A fitted model's guesses (not calculations)

ML-r2SCAN meta-GGA run on amorphous SiO2/HfO2 with an oxide layer of 75% Mo and 25% Ta (remark: a learned potential made the glass; this method failed a lab check; the HfO2 is largely crystalline) finished: ΔVth = -0.265 V
ML-r2SCAN meta-GGA run on amorphous SiO₂–HfO₂ dielectric stack incorporating a layer of Ce–Gd–O with cation fractions of 75% Ce and 25% Gd (remark: a learned potential made the glass; this method failed a lab check; the HfO2 is largely crystalline) finished: ΔVth = -0.478 V
ML-r2SCAN meta-GGA run on amorphous SiO₂–HfO₂ dielectric stack incorporating a layer of B–Mo–O with cation fractions of 50% B and 50% Mo (remark: a learned potential made the glass; this method failed a lab check; the HfO2 is largely crystalline) finished: ΔVth = -0.224 V
ML-r2SCAN meta-GGA run on amorphous SiO₂–HfO₂ dielectric stack incorporating a layer of Ba–Gd–O with cation fractions of 50% Ba and 50% Gd (remark: a learned potential made the glass; this method failed a lab check; the HfO2 is largely crystalline) finished: ΔVth = -0.970 V
ML-r2SCAN meta-GGA run on amorphous SiO₂–HfO₂ dielectric stack incorporating a layer of P–Sm–O with cation fractions of 50% P and 50% Sm (remark: a learned potential made the glass; this method failed a lab check; the HfO2 is largely crystalline) finished: ΔVth = -0.391 V
ML-r2SCAN meta-GGA run on amorphous SiO₂–HfO₂ dielectric stack incorporating a layer of Y–Mg–O with cation fractions of 75% Y and 25% Mg (remark: a learned potential made the glass; this method failed a lab check; the HfO2 is largely crystalline) finished: ΔVth = -0.390 V
ML-r2SCAN meta-GGA run on amorphous SiO₂–HfO₂ dielectric stack incorporating a layer of Ba–Li–O with cation fractions of 75% Ba and 25% Li (remark: a learned potential made the glass; this method failed a lab check; the HfO2 is largely crystalline) finished: ΔVth = -1.304 V
ML-r2SCAN meta-GGA run on a-SiO₂/(Al,Ho)Ox/a-HfO₂ (interlayer with Al:Ho = 50:50 and 10.9×10¹⁴ cations cm⁻²) (remark: a learned potential made the glass; this method failed a lab check; the HfO2 is largely crystalline) finished: ΔVth = -0.152 V
ML-r2SCAN meta-GGA run on amorphous SiO₂–HfO₂ dielectric stack incorporating a layer of Al–Mg–O with cation fractions of 50% Al and 50% Mg (remark: a learned potential made the glass; this method failed a lab check; the HfO2 is largely crystalline) finished: ΔVth = -0.129 V
ML-r2SCAN meta-GGA run on amorphous SiO₂–HfO₂ dielectric stack incorporating a layer of Ce–Th–O with cation fractions of 50% Ce and 50% Th (remark: a learned potential made the glass; this method failed a lab check; the HfO2 is largely crystalline) finished: ΔVth = -0.456 V
ML-r2SCAN meta-GGA run on amorphous SiO₂–HfO₂ dielectric stack incorporating a layer of Be–Sn–O with cation fractions of 75% Be and 25% Sn (remark: a learned potential made the glass; this method failed a lab check; the HfO2 is largely crystalline) finished: ΔVth = 0.064 V
ML-r2SCAN meta-GGA run on amorphous SiO₂–HfO₂ dielectric stack incorporating a layer of La–Hg–O with cation fractions of 75% La and 25% Hg (remark: a learned potential made the glass; this method failed a lab check; the HfO2 is largely crystalline) finished: ΔVth = -0.783 V